ML estimates

crystal, symmetry, functional, smallest principal plasma frequency [eV]
PdIr3Se8, C2/m, ML-r²SCAN+rVV10, 3.03
tetragonal ordered Ta₂.₅Nb₀.₅Mo₂, "P4/mmm, no. 123", ML-r²SCAN, 5.60
hexagonal BaAg₂Zn, "P6₃/mmc, no. 194", ML-r²SCAN, 3.17
orthorhombic HfMoTc, "Cmcm, no. 63", ML-r²SCAN, 4.79
monoclinic PdTiTe₄, "Cm, no. 8", ML-r²SCAN+rVV10, 1.44
La3SnS2, Immm, ML-r²SCAN+rVV10, 3.00
orthorhombic La₂Co₂SiC, "Immm, no. 71", ML-r²SCAN, 1.44
Y6PdZn, I4/mmm, ML-r²SCAN, 1.33